Surrogate-model predictions

Within ML-estimated r²SCAN, V<sub>W</sub>-mediated As<sub>W</sub> diffusion in bcc W is found to have a migration barrier of 2.14 eV.

Within ML-predicted r²SCAN, V<sub>Zn</sub>-mediated Ti<sub>Zn</sub> diffusion in zinc-blende ZnTe (q = -2) is found to have a migration barrier of 1.41 eV.

Within estimated HSE, Ga on In's site next to interstitial Cl in bixbyite In2O3 [Ia-3] is found to have a pair binding energy for Fermi level at the host's own trapped hole's level (isolated defects minus complex) of 0.27 eV.

Within surrogate HSE, the Se-Ga pair (SeC–GaSi) in 4H-SiC (remark: shallow levels aren't counted) is found to have a transition level ε(+1/0) measured from the VBM of 2.94 eV.